Machine-learning estimates (not first-principles results):

With ML-r2SCAN with HSE06 band edges, we obtain for As incorporated on the Si sublattice in trigonal silica [P3₂21] (remark: further charges may be stable) a charge-state transition level (0/1-) referenced to the VBM of 4.44 eV.